Estimated by a model fitted to DFT

With estimated r2SCAN+rVV10, we obtain for Tl(0001) on VN(001) (rock salt structure) (remark: this method has passed no lab check, and failed one on pairs that react) an interfacial cleavage energy of 0.89 J m-2. With estimated r2SCAN+rVV10, we obtain for P6/mmm ThNi2(0001) on F-43m GaAs(111)A (remark: this method failed a lab check: work of separation) a work of separation (WoS) of 2.68 J m-2. With estimated r2SCAN+rVV10, we obtain for the trigonal Ta$_{2}$C(01$\bar{1}$1)/tetragonal Mo$_{2}$N(001) interface a work of separation (WoS) of 4.14 J m-2. Calculations on the orthorhombic IrGe(011)/tetragonal FeNi(001) interface with estimated r2SCAN+rVV10 yield a work of separation (WoS) of 3.52 J m-2. Calculations on the orthorhombic Ru$_{5}$Si$_{3}$(100)/body-centered cubic W(110) interface with estimated r2SCAN+rVV10 yield a work of separation (WoS) of 5.55 J m-2. Calculations on I4/mmm Sr3Ti2O7(001) on I-42m Cu2CdSnTe4(103) with estimated r2SCAN+rVV10 yield a work of separation (WoS) of 0.36 J m-2. With estimated r2SCAN+rVV10, we obtain for Ce(111) on RuB2(110) (ruthenium diboride structure) (remark: this method has passed no lab check, and failed one on pairs that react) an interfacial cleavage energy of 3.76 J m-2. With estimated r2SCAN+rVV10, we obtain for the hexagonal HfB$_{2}$(0001)/pyrite-type PdAs$_{2}$(111) interface a work of separation (WoS) of 3.82 J m-2. Calculations on the tetragonal Ti$_{2}$N(111)/monoclinic Zn$_{2}$V$_{2}$O$_{7}$(021) interface with estimated r2SCAN+rVV10 (remark: this method failed a lab check: work of separation) yield a work of separation (WoS) of 3.56 J m-2. Calculations on the hexagonal CuS(0001)/orthorhombic Fe$_{3}$Al$_{2}$Si$_{4}$(010) interface with estimated r2SCAN+rVV10 yield a work of separation (WoS) of 2.48 J m-2. With estimated r2SCAN+rVV10, we obtain for the face-centered cubic Al(110)/D03-ordered Fe$_{3}$Al(100) interface a work of separation (WoS) of 3.82 J m-2. With estimated r2SCAN+rVV10, we obtain for the orthorhombic inverse perovskite Sr$_{3}$SiO(010)/tetragonal AgYTe$_{2}$(001) interface a work of separation (WoS) of 1.29 J m-2. Calculations on P63/mmc Be(0001) on I-42d MgSiAs2(101) with estimated r2SCAN+rVV10 (remark: this method failed a lab check: work of separation) yield a work of separation (WoS) of 1.03 J m-2. Calculations on the rhombohedral Th$_{3}$N$_{4}$(0001)/A-Nd$_{2}$O$_{3}$(0001) interface with estimated r2SCAN+rVV10 yield a work of separation (WoS) of 2.29 J m-2. With estimated r2SCAN+rVV10, we obtain for the orthorhombic Ta$_{5}$B$_{6}$(010)/orthorhombic Ba$_{2}$ZnSb$_{2}$(010) interface (remark: this method failed a lab check: work of separation) a work of separation (WoS) of 1.33 J m-2. With estimated r2SCAN+rVV10, we obtain for P6/mmm SrPd5(11-21) on Pca21 ZrO2(110) (remark: this method failed a lab check: work of separation) a work of separation (WoS) of 1.58 J m-2.